At the ML-DFT-r2SCAN level, Al₂₁Fe₁₄Ir (Immm, No. 71) shows a vibrational free energy (50 K) of 46.8 meV/atom.

According to ML-r²SCAN shifted to the HSE06 gap, magnesium fluoride (P4₂/mnm, No. 136) has a refractive index at 589 nm (along c) of 1.39.

According to ML-DFT-r2SCAN, LaPdSn₂V (P4/nmm, No. 129) has an elastic constant (C12) of 57 GPa.

At the ML-r²SCAN+rVV10 shifted to the HSE06 gap level, BiGeSe₃ (R3̄, No. 148) shows a refractive index at 589 nm (across c) of 4.42.

At the ML-DFT-r2SCAN level, Li3SbO4 (P2/c) shows a birefringence of 0.085.

According to ML-DFT-r2SCAN, V2NiPd6 (Pmmm) has an interband ε2 (0.75 eV) of 65.

At the ML-DFT-r2SCAN level, ScPdZn (P-62m) shows a Young's modulus of 68 GPa.

According to ML-r²SCAN+rVV10, CuS₄Tl (P2₁2₁2₁, No. 19) has a widest phonon gap of 134 cm-1.

According to ML-DFT-r2SCAN, ordered MgTe₀.₁₂₅Se₀.₈₇₅ (F4̄3m, No. 216) has an electron Frohlich coupling of 0.70.

At the ML-DFT-r2SCAN level, Zr2Cu3AlGe4 (P-4m2) shows an interband ε2 (1.25 eV) of 32.7.

According to ML-r²SCAN+U, CaMg₂O₉Zn₃ (C2/m, No. 12) (300 K) has a four phonon percent of heat carrying phonons scattering of 9.9.

According to ML-DFT-r2SCAN, Mg2Nb3Ru (P63/mmc) has an elastic constant (C44) of 41.2 GPa.